None of the values below was calculated or measured; each is a machine-learned estimate of what the named method would yield. Some random noise has been added.

For the E<sub>bind</sub> for neutral defects (energy cost of separating the pair) for the S<sub>O</sub>-Bi<sub>O</sub> complex in rutile titanium dioxide, the ML-predicted hybrid DFT (HSE06) value is 1.3 eV.
In the ML-predicted hybrid DFT (HSE06) description of one niobium atom adsorbed on the sheet in the first coordination shell of the Al_Te substitutional defect in 1L-MoTe₂ (remark: all defects neutral), the defect-defect binding energy is about 0.52 eV.
The entry for the TiN(001)/Y₂O₃(110) boundary decorated with oxygen at a coverage of 0.44 ML (remark: this method failed a lab check: a work of adhesion's change between two substrates) records the ML-predicted r2SCAN+rVV10 work of separation (relaxed, with the impurity staying on whichever surface gives the lower energy) as about 1.3 J/m^2.
Result for the C_O-Zn_i complex in monoclinic gallium sesquioxide, ML-predicted hybrid DFT (HSE06) level, complex binding energy (neutral defects, energy released on pairing): 1.9 eV.
With the ML-predicted hybrid DFT (HSE06) functional, the pair binding energy (positive means attraction) for neutral pair from neutral constituents for a complex of boron at an interstitial site and sodium at an interstitial site in 2H-tungsten(IV) selenide works out to about 0.8 eV.
If ML-predicted hybrid DFT (HSE06) is used for a defect pair of a C interstitial defect and a Ta-on-Mo substitution (C$_\text{i}$–Ta$_\text{Mo}$) in 2H-MoS$_2$ (No. 194), the resulting complex binding energy (neutral pair from neutral constituents, > 0 is attractive) is 1.23 eV.
The pair binding energy (positive if bound) for neutral defects that ML-predicted hybrid DFT (HSE06) assigns to Ge(Ga)–S(i) in alpha-GaN is about 2.28 eV.
This section concerns one carbon atom in place of a host Si atom at the SiGe(100) face beneath a layer of Sc₅Si₃ (Mn5Si3 type) (remark: an idealized interface), whose segregation energy (final minus initial energy as the dopant leaves the semiconductor interior for the best interface site) in ML-predicted DFT (r2SCAN) is -1.7 eV.
The ML-predicted hybrid DFT (HSE06) prediction for the binding energy of the complex for neutral pair from neutral constituents (positive = bound) of a Nb–Ru defect pair (Nb_Ge–Ru_i) in zinc-blende Si0.5Ge0.5 (ordered alloy phase) is 1.73 eV.
The ML-predicted r2SCAN+rVV10 prediction for the relaxed work of separation (impurity left on the energetically preferred surface) of Rh(111) in contact with LiNbO₃(112̄0) across an interface containing a sheet density of 2.4e14 hydrogen atoms per cm² (remark: this method failed a lab check: a work of adhesion's change between two substrates) is about 1.1 J/m^2.
